Estimates, from a fitted model

The ML-estimated band-gap energy of CuPt(CN)₄ is 3.04 eV.
The ML-estimated band-gap energy of Sn₁.₀₃Se₀.₀₅Te₀.₉₅ (Fm-3m, No. 225) is 0.17 eV.
The ML-estimated band-gap energy of TiNb₂O₆.₉₅Se₀.₀₅ is 2.45 eV.
The ML-estimated band-gap energy of TaS₀.₈₅Cr₀.₁₅O is 0.05 eV.